# Estimates from a network trained on simulations for known or invented materials (not simulated directly)

Calculations on the (Bi_Se + Se_Bi) defect complex in bismuth monoselenide in P-3m1 (charge: 0) with ML-r²SCAN+rVV10 yield an antisite pair formation energy (nearby sites) of 0.11 eV.